Machine-learning estimates, not calculations

anatase TiO2 (I41/amd), Br occupying one O site with the Ti_O substitutional defect as its nearest neighbour by ML-HSE06 => binding energy (positive if they attract) (Fermi level at the host's own trapped hole's level) -1.23 eV
4H-SiC (P63mc), substitutional S on the C site directly beside a single As atom replacing Si by ML-estimated HSE06 => binding energy (positive if they attract) (As_Si(+1) + S_C(+2) → As_Si–S_C(+3)) -1.49 eV